Estimates from a network trained on simulations

Formula & Method & Remark & Result \\
\hline
amorphous Lu0.9Al0.1Si1.5 on monolayer WSe2 & ML-r2SCAN with hybrid band edges & a learned potential made the glass; this method failed a lab check & ΔEc (Lu0.9Al0.1Si1.5 relative to WSe2) 1.26 eV \\
a-B0.8Sc0.2O1.5/single-layer WSe2 heterojunction & ML-r2SCAN with hybrid band edges & a learned potential made the glass; this method failed a lab check & ΔEc (B0.8Sc0.2O1.5 relative to WSe2) 2.35 eV \\
amorphous Si0.6In0.4O1.8 on GaN & ML-r2SCAN with hybrid band edges & a learned potential made the glass; this method failed a lab check & ΔEc (Si0.6In0.4O1.8 relative to GaN) 0.71 eV \\
a-B0.9Al0.1O1.5/3C-SiC heterojunction & ML-r2SCAN with hybrid band edges & a learned potential made the glass; this method failed a lab check & ΔEc (B0.9Al0.1O1.5 relative to 3C-SiC) 4.06 eV \\